Task: estimate the ML-r²SCAN+rVV10 result for amorphous Al–Ca–Si–O (32.1 at.% Al, 4.4 at.% Ca, 3.6 at.% Si and 59.8 at.% O) (remark: a learned potential made the glass).
Answer: dens. 3.0 g cm⁻³

Q: What does ML-r²SCAN+rVV10 with HSE06 band edges give for silicon(111) covered by silicon diselenide (010), fit 3?
A: The VBO (film − the substrate) is -1.3 eV.

Q: What does ML-hybrid DFT (HSE06) give for TeScS₂ (C2/c, monoclinic)?
A: The estimated bandgap is 0.0 eV.

Task: estimate the ML-DFT (r2SCAN) result for K₃Mg₂CdF₉ (P-3m1, trigonal).
Answer: G 39 GPa

Task: estimate the ML-DD-RSH-CAM with spin-orbit coupling result for pyrochlore neodymium zirconate (remark: 4f levels left out).
Answer: estimated bandgap 6.3 eV

Q: What does ML-r²SCAN+rVV10 give for amorphous AsSbPTe (atomic ratio As:Sb:P:Te = 52:16:11:21) (remark: a learned potential made the glass)?
A: The formation energy per atom is 0.1 eV per atom.

Q: What does ML-hybrid DFT (HSE06) give for Ba3NiSn2O8 (P4/nmm)?
A: The high-frequency dielectric constant is 4.1.

Task: estimate the ML-r²SCAN+rVV10 result for monolayer MoSe2 on Mg(10-10).
Answer: rigid work of separation 0.5 J m⁻²

Q: What does ML-r²SCAN+rVV10 with HSE06 band edges give for RbLaO₂(10-14) covered by iron(100) (remark: this method failed a lab check)?
A: The electron injection barrier is 1.1 eV.

Task: estimate the ML-r²SCAN+U+rVV10 result for Cs₂TlTiBr₆ (P2₁/c, monoclinic).
Answer: valence-band hole effective mass 3 m_e

Q: What does ML-DFT (r2SCAN) give for Mg₁₄Al₅Bi₇Rh₈ (P222₁, orthorhombic)?
A: The ω_p is 2.8 eV.

Q: What does ML-DFT (r2SCAN) give for CaPdBr (Pnma)?
A: The ω_p is 2.2 eV.

Task: estimate the ML-DFT (r2SCAN) result for V3Si on AlP(001).
Answer: interface energy 0.8 J m⁻²

Q: What does ML-r²SCAN and r²SCAN+rVV10 give for Cs2PdI2Cl4 (I4/mmm)?
A: The high-frequency dielectric constant is 7.2.

Task: estimate the ML-r²SCAN+rVV10 result for C₄H₅BrN₂S (Pca2₁, orthorhombic).
Answer: CBM effective mass 5 m_e

Q: What does ML-hybrid DFT (HSE06) give for K₄Nb₃Cu₃Te₂Se₈ (P-3, trigonal)?
A: The estimated bandgap is 1.3 eV.

Q: What does ML-DFT (r2SCAN) give for Co₄V₂Ga₃C₃ (P2₁/c, monoclinic)?
A: The estimated bandgap is 0.0 eV.

Task: estimate the ML-DFT (r2SCAN) result for Cr₃Ti₂Si₃(001) surface (Cmcm, orthorhombic).
Answer: surface energy σ 2.0 J m⁻²

Q: What does ML-DFT (r2SCAN) give for HfAlGaPRu₂ (P-62m, hexagonal)?
A: The G is 86 GPa.

Q: What does ML-DFT (r2SCAN) give for GaTeF (C2/m)?
A: The high-frequency dielectric constant is 5.5.

Q: What does ML-DFT (r2SCAN) give for the neutral Va_O defect in Sm₂ScInO₆ (P2₁/c, monoclinic) (in the oxygen-rich limit)?
A: The formation energy is 5.3 eV.

Task: estimate the ML-hybrid DFT (HSE06) result for Mn4OF6 (P63mc).
Answer: estimated bandgap 4.0 eV

Task: estimate the ML-r²SCAN+rVV10 result for amorphous SiC₀.₁₆₄N₀.₂₀₅ (mass density 2.552 g cm⁻³) (remark: a learned potential made the glass).
Answer: Young's modulus 157 GPa

Q: What does ML-hybrid DFT (HSE06) give for RbMgSb (P4/nmm, tetragonal)?
A: The high-frequency dielectric constant is 6.6.

Task: estimate the ML model of the study of adsorption in HSE06 (starting from r²SCAN's structures) result for Fe₃NiAs₄(10-1) surface (Pm, monoclinic).
Answer: E_ads(O) from HSE06 0.6 eV

Q: What does ML-DFT (r2SCAN) give for Al₂GeSe(133) surface (Cmce, orthorhombic)?
A: The E_vac − E_VBM is 5.0 eV.

Q: What does ML-r²SCAN+rVV10 give for the neutral Va_S defect in Ni₆P₂S (P3, trigonal) (in the sulfur-rich limit)?
A: The formation energy is 1.9 eV.

Q: What does ML-DFT (r2SCAN) give for the (112) surface of BaPt2O4 (I41/a)?
A: The r²SCAN adsorption energy of H is -1.6 eV.

Task: estimate the ML-DFT (r2SCAN) result for BiSbOsRhS₂ (P2₁/c, monoclinic) (at T = 300 K).
Answer: κ_L (isotopically pure) 12 W m⁻¹ K⁻¹

Task: estimate the ML-DFT (r2SCAN) result for AgPtF₅ (P-4m2, tetragonal).
Answer: CBM effective mass 1.9 m_e

Q: What does ML-DFT (r2SCAN) give for BiRuPd₁₀ (P6₃22, hexagonal)?
A: The G is 45 GPa.

Q: What does ML-r²SCAN+rVV10 give for amorphous AsSbSe (atomic ratio As:Sb:Se = 5:54:41) (remark: a learned potential made the glass)?
A: The dens. is 5.6 g cm⁻³.